Estimated by a model fitted to DFT

At the estimated r2SCAN+rVV10 level, Mg$_{2}$Sn (111) [Fm$\bar{3}$m] covered by FeAl$_{3}$Si$_{2}$ (110) [Pbcn] (remark: this method failed a lab check: work of separation) shows an ideal work of separation (W$_{sep}$) of 1.34 J/m².
According to estimated r2SCAN+rVV10, TaN (10$\bar{1}$1) [P$\bar{6}$m2] covered by Sn (110) [I4$_{1}$/amd] has an ideal work of separation (W$_{sep}$) of 3 J/m².
At the estimated r2SCAN+rVV10 level, Ni$_{2}$In$_{3}$ (01$\bar{1}$1) [P$\bar{3}$m1] covered by LuPd (111) [Pm$\bar{3}$m] shows an ideal work of separation (W$_{sep}$) of 2.42 J/m².
At the estimated r2SCAN+rVV10 level, AlInAs$_{2}$ (100) [P$\bar{4}$m2] [zincblende (110)] covered by Co (111) [Fm$\bar{3}$m] (remark: this method failed a lab check: work of separation) shows an ideal work of separation (W$_{sep}$) of 2.08 J/m².